{"formula": "Sr₂SO₄F₂", "sg": "C2/c", "case": "at T = 300 K", "xc": "ML-r2SCAN", "frequency at 90% cumulative lattice thermal conductivity [cm⁻¹]": 200}
{"formula": "ScTi4Pt5", "sg": "P4/mmm", "xc": "ML-r2SCAN", "worst-axis ρ_0λ [×10⁻¹⁶ Ω m²]": 15.9}
{"formula": "KBPO₄F", "sg": "Cc", "xc": "ML-r2SCAN shifted to the HSE06 gap", "refractive index n (λ = 589 nm)": 1.51}
{"formula": "Ca₂YW₂O₁₂Sb", "sg": "P2/m", "xc": "ML-r2SCAN+SOC", "conduction-band spin-splitting coefficient α [eV Å]": 0.0000}
{"formula": "Tl₃P₂Br₉", "sg": "P3̄m1", "xc": "ML-r2SCAN+SOC", "bandgap (r2SCAN, SOC included) [eV]": 1.75}
{"formula": "Cr2Bi20Mo3", "sg": "Immm", "xc": "ML-r2SCAN", "intensity reflection coefficient at 550 nm [%]": 62.7}
{"formula": "IrRhLaGe₂", "sg": "I4̄m2", "xc": "ML-r2SCAN", "reflectance at the local minimum of the reflection spectrum [%]": 40.4}
{"formula": "Sr₆Ba₆Te₅S₇", "sg": "C2/m", "xc": "ML-r2SCAN+rVV10 and r2SCAN", "frequency of the most intense IR-active phonon [cm⁻¹]": 167}
{"formula": "Au₆Sr₂Si", "sg": "P6̄2m", "xc": "ML-r2SCAN", "ε″ (interband, 0.75 eV)": 44.8}
{"formula": "amorphous Co₀.₅₆Zr₀.₁₈B₀.₂₆", "xc": "ML-r2SCAN", "remark": "a learned potential made the glass", "CN_avg": 11.6}
{"formula": "MgRhSbS2", "sg": "C2/m", "xc": "ML-r2SCAN+rVV10", "total magnetic moment per atom [μB per atom]": 0.000}
{"formula": "SnMnCaO₄", "sg": "P2₁", "case": "at T = 300 K", "xc": "ML-r2SCAN+U", "C_V per unit volume [MJ/(m³ K)]": 2.63}
{"formula": "FrInGeS4", "sg": "P212121", "xc": "ML-r2SCAN+rVV10 and r2SCAN", "maximum thickness-mode electromechanical coupling coefficient k_t² [%]": 0.17}
{"formula": "YCoSi2", "sg": "Cmcm", "xc": "ML-r2SCAN", "λ × ρ_0 [×10⁻¹⁶ Ω m²]": 12.8}
{"formula": "Mo₅Pu₂Ta", "sg": "Cm", "xc": "ML-r2SCAN", "density of states at the Fermi energy [per eV per atom]": 0.91}
{"formula": "InNb₅Te₂", "sg": "I4/mcm", "xc": "ML-r2SCAN", "E_coh with spin-orbit coupling [eV atom⁻¹]": 5.00}
{"formula": "Ra₂FeBi₂O₆", "sg": "P1̄", "xc": "ML-HSE06", "birefringence": 0.141}
{"formula": "V₂SiRh₃", "sg": "P1̄", "xc": "ML-r2SCAN", "universal anisotropic index": 0.48}
{"formula": "CuBi2S4", "sg": "I4mm", "xc": "ML-r2SCAN", "ε″ (interband, 0.75 eV)": 9.2}
{"formula": "W₂Sn₅Ni₆Ga₄Ti₃", "sg": "Fm3̄m", "xc": "ML-r2SCAN", "intensity reflection coefficient at 550 nm [%]": 52.4}
{"formula": "ScGe₂H₁₉C₁₃O₁₀", "sg": "Pc", "xc": "ML-r2SCAN+rVV10", "ΔE(VB1–VB2) [eV]": 0.012}
{"formula": "Rb2TeBr6", "sg": "I4/mmm", "xc": "ML-r2SCAN+rVV10 and r2SCAN", "polaron binding energy for electrons [meV]": 43}
{"formula": "AlMgZnHf", "sg": "P4mm", "xc": "ML-r2SCAN", "calculated density [g/cc]": 6.91}
{"formula": "Rb₃La₉Fe₃H₂₈W", "sg": "Ibam", "xc": "ML-r2SCAN", "electron m* (∥ c) [m₀]": 2.55}